Properties predicted by machine learning (not simulated directly):

Task: estimate the ML-r2SCAN+rVV10 shifted to the HSE06 gap result for Na5InBr6 (C2/m).
Answer: refractive index at long wavelengths 1.83

Task: estimate the ML-r2SCAN shifted to the HSE06 gap result for KPuHg2S7 (P21/c, #14).
Answer: refractive index at long wavelengths 2.35

Q: What does ML-r2SCAN shifted to the HSE06 gap + SOC give for LiBi5Se8 (F-43m, #216)?
A: The refractive index at long wavelengths is 3.62.

Task: estimate the ML-r2SCAN shifted to the HSE06 gap result for LiCuMnSe2 (I-4m2).
Answer: refractive index at long wavelengths 2.51

Task: estimate the ML-r2SCAN shifted to the HSE06 gap result for Ba4CaH10 (R-3m).
Answer: refractive index at long wavelengths 1.93

Q: What does ML-r2SCAN shifted to the HSE06 gap give for Sc6SeO12 (R-3, #148)?
A: The refractive index at long wavelengths is 2.02.

Task: estimate the ML-r2SCAN shifted to the HSE06 gap result for K3Cr(O2)4 (I-42m, #121).
Answer: refractive index at long wavelengths 1.76

Task: estimate the ML-r2SCAN+rVV10 shifted to the HSE06 gap result for ThCl4 (I41/amd).
Answer: refractive index at long wavelengths 1.91

Task: estimate the ML-r2SCAN+U shifted to the HSE06 gap result for Cs2NaCdNiF7 (C2).
Answer: refractive index at long wavelengths 1.537

Task: estimate the ML-r2SCAN shifted to the HSE06 gap result for PdV2O6 (C2/c, #15).
Answer: refractive index at long wavelengths 2.35

Task: estimate the ML-r2SCAN+rVV10 shifted to the HSE06 gap result for H35C25N2O10 (P-1, #2).
Answer: refractive index at long wavelengths 1.69

Task: estimate the ML-r2SCAN+rVV10 shifted to the HSE06 gap result for Sr3Al2As4 (C2/c, #15).
Answer: refractive index at long wavelengths 2.86

Task: estimate the ML-r2SCAN shifted to the HSE06 gap result for CdBeTe2 (P-4m2, #115).
Answer: refractive index at long wavelengths 2.67

Task: estimate the ML-r2SCAN+U shifted to the HSE06 gap result for Tl2NaUI8 (P2/m, #10).
Answer: refractive index at long wavelengths 2.41

Task: estimate the ML-r2SCAN shifted to the HSE06 gap result for Eu5SiO4Br6 (C2/c, #15).
Answer: refractive index at long wavelengths 1.90

Q: What does ML-r2SCAN+rVV10 shifted to the HSE06 gap give for Cs2GeTh2S7 (I4/mmm, #139)?
A: The refractive index at long wavelengths is 2.31.